{"compound": "KLa3F10", "space_group": "Fm-3m", "method": "ML-hybrid DFT (HSE06)", "sub-bandgap reflectance": 0.0414}
{"compound": "barium hydroxide", "space_group": "Pnma, #62", "method": "ML-hybrid DFT (HSE06)", "sub-bandgap reflectance": 0.0613}